These calculated values have been blurred a little, so none is exact

{"compound": "monoclinic HfO2", "space_group": "P21/c", "system": "defect pair of N on the O site and N on the O site", "method": "approximate hybrid DFT (HSE06)", "binding energy (positive if they attract) (N_O(0) + N_O(+2) → N_O–N_O(+2)) [eV]": 3.35}
{"compound": "HfZrO4", "space_group": "Pc", "system": "Sr on Hf's site next to Y on Hf's site, an ordered alloy", "method": "approximate hybrid DFT (HSE06)", "binding energy (positive if they attract) (between neutral defects) [eV]": 0.82}
{"compound": "C-type Sc2O3", "system": "defect pair of F on the O site and N on the O site", "method": "approximate hybrid DFT (HSE06)", "binding energy (positive if they attract) (between neutral defects) [eV]": 3.52}
{"compound": "InGaZnO4", "space_group": "P2/m", "system": "Sn on In's site next to interstitial O, an ordered alloy", "method": "approximate hybrid DFT (HSE06)", "binding energy (positive if they attract) (between neutral defects) [eV]": 0.62}
{"compound": "hexagonal BN", "system": "defect pair of C on the B site and antisite N on the B sublattice", "method": "approximate hybrid DFT (HSE06)", "remark": "some electrons of C_B–N_B(-2) may be the host's own; the host may rearrange around N_B(-1)", "binding energy (positive if they attract) (C_B(-1) + N_B(-1) → C_B–N_B(-2)) [eV]": 1.84}
{"compound": "diamond cubic Si", "system": "defect pair of As on a lattice site and C on a lattice site", "method": "approximate hybrid DFT (HSE06)", "binding energy (positive if they attract) (As_Si(+1) + C_Si(0) → As_Si–C_Si(+1)) [eV]": -0.46}
{"compound": "zircon-type HfSiO4", "system": "defect pair of La on the Hf site and P on the Si site", "method": "approximate hybrid DFT (HSE06)", "binding energy (positive if they attract) (La_Hf(-1) + P_Si(-1) → La_Hf–P_Si(-2)) [eV]": -0.52}
{"compound": "monoclinic ZrO2", "system": "defect pair of Nb on the Zr site and an interstitial H atom", "method": "approximate hybrid DFT (HSE06)", "binding energy (positive if they attract) (between neutral defects) [eV]": 1.54}